Estimated by a model fitted to DFT

1. TiO2 (space group I41/amd), +3 state of the F_O–V_O complex, anatase: ML-estimated HSE06 migration barrier 1.25 eV
2. β-Ga2O3, Sc in place of one Ga atom paired with Sn replacing a Ga atom: ML-estimated HSE06 binding energy for Sc_Ga(0) + Sn_Ga(+1) → Sc_Ga–Sn_Ga(+1) 0 eV
3. monoclinic HfO2, nearest-neighbor pair of a N_O substitution and lithium in place of one hafnium atom: estimated HSE06 (remark: shallow levels aren't counted) ε(0/-1) − E_V 2.6 eV
4. zinc-blende GaAs, Hf on Ga's site next to Si on Ga's site: surrogate HSE06 binding energy of the complex formed via Hf_Ga(+1) + Si_Ga(+1) + 2 e⁻ → Hf_Ga–Si_Ga(0) -0.22 eV
5. wurtzite AlN, Si at a site normally held by N and a vacancy left by a missing Al atom side by side: surrogate HSE06 association energy for Si_N(0) + v_Al(-2) → Si_N–v_Al(-2) 3.16 eV
6. α-quartz SiO2 (space group P3221), Ga_Si-Na_Si pair: estimated HSE06 fixed-charge binding energy for Ga_Si(-1) + Na_Si(0) → Ga_Si–Na_Si(-1) 1.29 eV
7. Ge (space group Fd-3m), Au_int with charge -1, diamond-cubic: estimated r2SCAN migration barrier 0.55 eV
8. bixbyite Sc2O3, interstitial C next to a Na atom at an interstitial site: surrogate HSE06 binding energy, neutral complex from neutral partners 2.25 eV
9. B1 MgO, Ge on Mg's site next to Mg on O's site: ML-estimated HSE06 (remark: shallow levels aren't counted) +1/0 level, VBM-referenced 3.87 eV
10. 4H-SiC, As(i) in charge state +1: ML-predicted HSE06 rate-limiting migration barrier 2.22 eV
11. c-In2O3, nearest-neighbor pair of tin at an indium site and carbon at an indium site: ML-HSE06 stabilization energy of the pair in C_In(+1) + Sn_In(+1) → C_In–Sn_In(+2) 0.02 eV
12. Al2O3 (space group C2/m), interstitially diffusing Co carrying total charge +1, θ-phase: ML-estimated r2SCAN migration energy 0.26 eV